# ML estimates for materials that may not exist

When Yb₂NpO₆ (P4₂/mnm) is calculated with ML-r²SCAN+U, the bulk modulus is 161 GPa. When the (013) surface of Ag2SeO4 (Fddd) (from the bulk band edges) is calculated with ML-r²SCAN, the ionization energy is 6.44 eV.